These calculated values have been blurred a little, so none is exact

[approximate HSE06] HfO2 (space group Pca21), La_Hf-Si_Hf complex (remark: the host may rearrange around La_Hf–Si_Hf(+1)): thermodynamic charge transition level (+1/0) from the valence band = 0.2 eV
[approximate HSE06] β-Ga2O3, N replacing an O atom next to Zr replacing a Ga atom (remark: N_O–Zr_Ga(+5) may not be converged; the host may rearrange around N_O–Zr_Ga(+5)): ε(+5/+2) − E_V = 0.83 eV
[approximate HSE06] 2H-WSe2, nearest-neighbor pair of substitutional nitrogen on the selenium sublattice and molybdenum substituting for tungsten (remark: at or just beyond a band edge in HSE06): +1/0 level relative to the VBM = -0.1 eV
[approximate HSE06] rutile TiO2 (space group P42/mnm), complex of the O vacancy and a vacant O site (remark: sensitive to the host's soft mode; v_O–v_O(+4) may not be converged): transition level for +4/0 relative to the VBM = 2.92 eV